Surrogate-model predictions for known or invented materials (not first-principles results)

When monolayer PdS2 on VS2 is calculated with ML-r²SCAN+rVV10 with HSE06 band edges (remark: this method failed a lab check), the n-SBH is 1.44 eV.
When I41md TaP(001) on Fm-3m KH(100) is calculated with ML-r²SCAN+rVV10 with HSE06 band edges (remark: this method failed a lab check), the n-SBH is 0.38 eV.
We ran ML-DFT-r2SCAN on Al16Ge64Si20 glass (at.%) (remark: a learned potential made the glass) and found that its formation energy per atom is 0.12 eV/atom.
We ran ML-DFT-r2SCAN on Li8P2O in #71 and found that its conduction-band effective mass is 0.43 m₀.
We ran an ML model of a learned potential on As40Se43S17 glass (at.%) and found that its density is 3.91 g/cm^3.
When SnO2-In2O3-Ga2O3 glass (molar ratio 68.4:24.3:7.2) is calculated with ML-r²SCAN+rVV10 (remark: a learned potential made the glass), the density is 6.60 g/cm^3.
We ran ML-DFT-r2SCAN on Ni2FeGd in #194 and found that its B_0 is 119 GPa.
When a (0 0 1)-oriented Cr2Si3Ge4O17 surface in #2 is calculated with ML-DFT-r2SCAN, the ionization potential (IP) is 6.78 eV.
When AgLaSrS3 in #12 is calculated with ML-r²SCAN+rVV10, the estimated electronic band gap is 1.18 eV.
When PdCa4O6 in #167 is calculated with ML-r²SCANh, the electronic dielectric constant is 4.40.
We ran ML-DFT-r2SCAN on Li2La2Ta2InAuN8 in Pc and found that its estimated electronic band gap is 1.35 eV.
We ran ML-DFT-r2SCAN on the (112) surface of LiSm4Ni in F-43m and found that its vacuum work function is 2.96 eV.